crystal	space group	system	functional	E_form [eV]
AlSiO3	P-31m	neutral V_{O} defect, O-rich chemical potentials	ML-r²SCAN	6.6
Y2CoAu	P4/mmm	neutral Y vacancy, Y-rich	ML-r²SCAN	2.5
Ba6Fe23	Fm-3m	neutral V_{Ba} defect, Ba-rich chemical potentials	ML-r²SCAN	1.0
SrCu3O4	Cmmm	neutral V_{Cu} defect, Cu-rich chemical potentials	ML-r²SCAN	1.6
AlGa3P4	P-43m	neutral V_{P} defect, P-rich chemical potentials	ML-r²SCAN	4.3
Ca2Ta2GaF15	P21	neutral Ga vacancy, Ga-rich	ML-r²SCAN	1.4
K2LiNpS4	P2/m	neutral V_{K} defect, K-rich chemical potentials	ML-r²SCAN+rVV10	3.6
CdMn(BO3)2	R-3	neutral V_{Cd} defect, Cd-rich chemical potentials	ML-r²SCAN+U	7.0
LaZn2Si2	I4/mmm	neutral V_{Si} defect, Si-rich chemical potentials	ML-r²SCAN	0.3
Er6Co2NiS3	Pmn2_1	neutral V_{Ni} defect, Ni-rich chemical potentials	ML-r²SCAN+rVV10	1.1
Li2Ti4O9	C2/m	neutral V_{O} defect, O-rich chemical potentials	ML-r²SCAN	5.5
Sr4Cu2Sb3As3Se8	F-43m	neutral Sb vacancy, Sb-rich	ML-r²SCAN	1.1
Li3CdSbSe	I4_1/amd	neutral V_{Se} defect, Se-rich chemical potentials	ML-r²SCAN+rVV10	4.5
Cu2HgSnO4	I-42m	neutral V_{Hg} defect, Hg-rich chemical potentials	ML-r²SCAN+rVV10	0.9
yttrium monosulphide (YS)	Fm-3m	neutral V_{Y} defect, Y-rich chemical potentials	ML-r²SCAN	1.2
Ba4Pt2Ga3	C2/m	neutral V_{Ba} defect, Ba-rich chemical potentials	ML-r²SCAN	1.6
ScRuSi	P-1	neutral V_{Sc} defect, Sc-rich chemical potentials	ML-r²SCAN	3.8
CaCd3O4	Pm-3m	neutral V_{Ca} defect, Ca-rich chemical potentials	ML-r²SCAN	8.7
La3Al2RhO9	P-3m1	neutral V_{O} defect, O-rich chemical potentials	ML-r²SCAN	4.4
Na3Ag3As2	R-3m	neutral V_{Na} defect, Na-rich chemical potentials	ML-r²SCAN	1.7
La3BiN	Cmcm	neutral V_{N} defect, N-rich chemical potentials	ML-r²SCAN	3.7
holmium monotelluride (HoTe)	Fm-3m	neutral V_{Te} defect, Te-rich chemical potentials	ML-r²SCAN+D4	3.5
Mg2Zr3N5	Cmmm	neutral V_{N} defect, N-rich chemical potentials	ML-GGA-PBEsol	3.7
Ti4Cu3Ni3Pd6	P4_2/mmc	neutral V_{Cu} defect, Cu-rich chemical potentials	ML-r²SCAN	1.3